ML estimates:

When P6_3/mmc Er(10-10) on top of R-3m LaCuO2(01-12) is calculated with ML-r2SCAN+rVV10 with HSE06 band edges (remark: this method failed a lab check; 4f levels left out), the n-type SBH is 0.86 eV.
We ran ML-r2SCAN+rVV10 with HSE06 band edges on NiAl(110) deposited on SnO2(110) and found that its n-type SBH is -0.32 eV.
We ran ML-r2SCAN+rVV10 on Au2SnTe3 (space group Imm2) and found that its shear modulus is 14.2 GPa.
We ran ML-r2SCAN+rVV10 on a (0001)-oriented surface of La3YCu3Ge4 (space group P6_3mc) and found that its workfunction is 2.35 eV.
When a (110)-oriented surface of ZnCd2Te3 (space group Cmc2_1) is calculated with ML-RPBE, the RPBE-calculated hydrogen adsorption energy ΔE_H* is 1.63 eV.
When Zn_{Si} in Ge2SiO6 (space group C2/c) (growth conditions most conducive to defect formation) is calculated with ML-r2SCAN with HSE06 band edges (remark: further charges may be stable), the midgap formation energy is 3.10 eV.
When melt-quenched amorphous SiAlZrOx (Si:Al:Zr = 77:17:6) is calculated with ML-r²SCAN (remark: a learned potential made the glass), the ε(0) is 4.65.
We ran ML-r²SCAN on a dilute Bi solute in Ni (space group Fm-3m) and found that its solution energy relative to the elemental solute is 1.80 eV.
When TiGa3Si2 (space group Pmm2) is calculated with ML-r²SCAN, the predicted E_gap is 0.00 eV.
When BaSrCeTeO6 (space group F-43m) is calculated with ML-r²SCAN, the static k value is 43.9.
We ran ML-r²SCAN on Na2GeS3 (space group P2_1/c) and found that its directionally averaged lattice thermal conductivity κl at 300 K for a monoisotopic composition (Peierls–Boltzmann equation, r2SCAN) is 0.91 W/mK.
When LaScIr (space group P4/nmm) is calculated with ML-r²SCAN, the ΔHf is -0.78 eV atom⁻¹.